ML-r2SCAN+rVV10 predicts that Mg4Sb2O (space group I4mm) (at T = 300 K) has a κ_L (isotopically pure) of 2.85 W/m·K.